## CuNa2AsO4 (P1, #1)
ML-r2SCAN results
E_ZPE: 60.2 meV per atom

## BaSn9In2 (P4/nmm)
ML-r2SCAN results
lowest unscreened intraband plasma energy over electric-field directions: 3.29 eV